Task: estimate the ML-r2SCAN with HSE06's shift result for melt-quenched amorphous silicon potassium phosphorus oxide (K/(Si+K+P) = 0.33, P/(Si+K+P) = 0.25) (remark: a learned potential made the glass; this method failed a lab check).
Answer: estimated Tauc gap 6.64 eV

Task: estimate the ML-r2SCAN with HSE06's shift result for melt-quenched amorphous germanium aluminum phosphorus boron oxide (Al/(Ge+Al+P+B) = 0.3, P/(Ge+Al+P+B) = 0.14, B/(Ge+Al+P+B) = 0.09) (remark: a learned potential made the glass; this method failed a lab check).
Answer: estimated Tauc gap 5.10 eV

Q: What does ML-r2SCAN with HSE06's shift give for melt-quenched amorphous zirconium silicon aluminum oxide (Zr₀.₇₉Si₀.₁₃Al₀.₀₈O₁.₉₆) (remark: a learned potential made the glass; this method failed a lab check)?
A: The estimated Tauc gap is 5.23 eV.

Q: What does ML-r2SCAN with HSE06's shift give for melt-quenched amorphous HfBaMgON (30.6 at.% Hf, 4.5 at.% Ba, 2.6 at.% Mg, 49.8 at.% O and 12.4 at.% N) (remark: a learned potential made the glass; this method failed a lab check)?
A: The estimated Tauc gap is 3.95 eV.

Q: What does ML-r2SCAN with HSE06's shift give for melt-quenched amorphous tin gallium tungsten oxide (Ga/(Sn+Ga+W) = 0.27, W/(Sn+Ga+W) = 0.23) (remark: a learned potential made the glass; this method failed a lab check)?
A: The estimated Tauc gap is 3.57 eV.

Q: What does ML-r2SCAN with HSE06's shift give for melt-quenched amorphous tantalum bismuth niobium oxide (Ta₀.₇₆Bi₀.₁₇Nb₀.₀₇O₂.₃₃) (remark: a learned potential made the glass; this method failed a lab check)?
A: The estimated Tauc gap is 4.36 eV.

Q: What does ML-r2SCAN with HSE06's shift give for amorphous Ge20Se75Lu5 (remark: a learned potential made the glass; this method failed a lab check)?
A: The estimated Tauc gap is 1.74 eV.

Task: estimate the ML-r2SCAN with HSE06's shift result for melt-quenched amorphous silicon magnesium oxide (Si₀.₉₆Mg₀.₀₄O₁.₉₆) (remark: a learned potential made the glass; this method failed a lab check).
Answer: estimated Tauc gap 7.66 eV

Q: What does ML-r2SCAN with HSE06's shift give for amorphous Al38La35Hf27 oxide (remark: a learned potential made the glass; this method failed a lab check)?
A: The estimated Tauc gap is 5.71 eV.

Task: estimate the ML-r2SCAN with HSE06's shift result for melt-quenched amorphous Se-S-Ge-Te (24 at.% S, 10 at.% Ge and 4 at.% Te, balance Se) (remark: a learned potential made the glass; this method failed a lab check).
Answer: estimated Tauc gap 1.63 eV

Task: estimate the ML-r2SCAN with HSE06's shift result for melt-quenched amorphous Se-As-Ge-Ga (29 at.% As, 23 at.% Ge and 18 at.% Ga, balance Se) (remark: a learned potential made the glass; this method failed a lab check).
Answer: estimated Tauc gap 0.86 eV

Q: What does ML-r2SCAN with HSE06's shift give for amorphous Ge59Ti17Nb13C11 oxide (remark: a learned potential made the glass; this method failed a lab check)?
A: The estimated Tauc gap is 4.74 eV.